{"formula": "C3Cr2La2", "sg": "C2/m", "xc": "ML-r2SCAN", "crystal density [g/cm^3]": 6.5}
{"formula": "AsNThZn", "sg": "P4/nmm", "xc": "ML-r2SCAN shifted to the HSE06 gap", "photon energy at which the direct absorption coefficient reaches 1 μm⁻¹ [eV]": 1.9}
{"formula": "Ca2InSc", "sg": "P4mm", "xc": "ML-r2SCAN", "B/G": 1.6}
{"formula": "Co4Ga4Ni3Tb2", "sg": "Fm-3m", "xc": "ML-r2SCAN", "interband imaginary permittivity ε″ at 5 eV": 8.4}
{"formula": "InGeO4", "sg": "Pbcn", "case": "at 300 K", "xc": "ML-r2SCAN+U", "percentage share of four-phonon interactions in the scattering of heat-conducting phonons": 4.0}
{"formula": "FeLi2Sn2", "sg": "I41/amd", "xc": "ML-r2SCAN", "interband imaginary permittivity ε″ at 2 eV": 19}
{"formula": "ErRuSn", "sg": "Pnma", "xc": "ML-r2SCAN", "reflectance (λ = 650 nm) [%]": 50}
{"formula": "Bi2FePdZr2", "sg": "I-42d", "xc": "ML-r2SCAN", "Debye temperature [K]": 277}
{"formula": "La5SbSe4", "sg": "I4/mmm", "xc": "ML-r2SCAN+rVV10", "interband imaginary permittivity ε″ at 1.5 eV": 2.2}
{"formula": "Cd5F19Ga3", "sg": "P31c", "xc": "ML-r2SCAN + spin-orbit coupling", "SOC-corrected r2SCAN band gap [eV]": 4.1}
{"formula": "C9H12O5", "sg": "P-1", "xc": "ML-r2SCAN", "constant-volume specific heat (Cv, 298 K) [J g⁻¹ K⁻¹]": 1.2}
{"formula": "(01-12) F6RuTi surface", "sg": "R-3", "xc": "ML-r2SCAN+U", "tensile surface stress τ averaged over in-plane directions [N/m]": 0.0}
{"formula": "Al2B2Cr", "sg": "P4/mbm", "xc": "ML-r2SCAN", "Weiss temperature θ_W [K]": -14}
{"formula": "Hf2NbIn", "sg": "P-3m1", "xc": "ML-r2SCAN", "elastic stiffness C33 [GPa]": 198}
{"formula": "Ge4Sb2Se7", "sg": "R-3m", "xc": "ML-r2SCAN+rVV10", "hole effective mass along the c axis [m₀]": 0.5}
{"formula": "TaB2(10-11) [P6/mmm] on CaMg2N2(10-11) [P-3m1], lattice match 2", "xc": "ML-r2SCAN+rVV10", "shortest interfacial contact distance [Å]": 1.7}
{"formula": "Al2Bi6InLa3O18", "sg": "P21/c", "xc": "ML-r2SCAN", "F_vib(100 K) [meV per atom]": 52}
{"formula": "NbRhSe", "sg": "P213", "case": "substitutional arsenic on the selenium site (As_Se)", "xc": "ML-r2SCAN with HSE06 band edges", "remark": "further charges may be stable", "donor ionization energy (1+/0) [eV]": 0.9}
{"formula": "SnSr4Te5", "sg": "C2/m", "xc": "ML-r2SCAN+rVV10 and r2SCAN", "polaron binding energy for holes [meV]": 53}
{"formula": "Ca3Al2N4", "sg": "Pnna", "case": "at 300 K", "xc": "ML-r2SCAN", "median mean free path (MFP) of heat-conducting phonons [nm]": 15}
{"formula": "Br4Si", "sg": "P1", "xc": "ML-r2SCAN and r2SCAN+rVV10", "ionic contribution to the dielectric constant": 1.1}
{"formula": "Al2S2SrTe2", "sg": "Cccm", "case": "T = 300 K", "xc": "ML-r2SCAN+rVV10", "coherence contribution to lattice thermal conductivity in percent": 8}
{"formula": "K3Si3N7O7", "sg": "P1", "xc": "ML-r2SCAN shifted to the HSE06 gap", "ideal solar cell efficiency for a 0.5 μm thick absorber with direct absorption only [%]": 0}
{"formula": "LaRuIn", "sg": "C2/m", "xc": "ML-r2SCAN", "position of the reflectivity dip [nm]": 515}